Machine-learning estimates, not calculations

4H-SiC, As in place of one Si atom paired with an O_Si substitution by surrogate HSE06 (remark: shallow levels aren't counted) -> E_C − ε(+2/+1) 2.53 eV
α-Al2O3, Be on Al's site next to Zr on Al's site by ML-predicted HSE06 (remark: shallow levels aren't counted) -> transition level below conduction band (+2/+1) 7.62 eV
cubic In2O3, Si on the In sublattice as a nearest neighbour of a single Ni atom replacing In by estimated HSE06 (remark: shallow levels aren't counted) -> distance of the +2/+1 level below the conduction band 1.94 eV
rutile SnO2, H interstitial defect next to a vanadium interstitial defect by estimated hybrid DFT (HSE06) (remark: shallow levels aren't counted) -> (0/+1) donor level below the conduction band 0.17 eV
wurtzite ZnO, Mn on Zn's site next to a vacancy of Zn by ML-estimated HSE06 (remark: shallow levels aren't counted) -> distance of the -1/-2 level below the conduction band 0.59 eV
zircon-type HfSiO4, 1NN complex of one B atom in place of a host Si atom with interstitial C by surrogate HSE06 (remark: shallow levels aren't counted) -> ε(+1/0) measured down from the conduction band edge 3.41 eV
cuprite (Cu2O), Fe on Cu's site next to a vacancy of Cu by ML-predicted HSE06 (remark: shallow levels aren't counted) -> E_C − ε(0/-1) 0.25 eV
rhombohedral LaAlO3, Sc on La's site next to Ta on La's site by ML-HSE06 (remark: shallow levels aren't counted) -> transition level below conduction band (0/-1) 0.25 eV